Approximate values from a learned model for real and hypothetical materials.

amorphous ZrO₂/largely disordered Mg₃Mo interface / ML-r2SCAN (remark: a learned potential made the glass; this method failed a lab check) / WF_eff 3.53 eV
fcc Ag(111)/rocksaline MgMoN₂(101̄4) stack, fit 2 / ML-r2SCAN+rVV10 with HSE06 band edges (remark: this method failed a lab check) / φ_Bn 1.18 eV
Ca₂N (R3̄m) / ML-r2SCAN / predicted electronic band gap 0.00 eV
amorphous Zr84Mo16 oxide / ML-r2SCAN+rVV10 (remark: a learned potential made the glass) / ΔE_f -3.40 eV per atom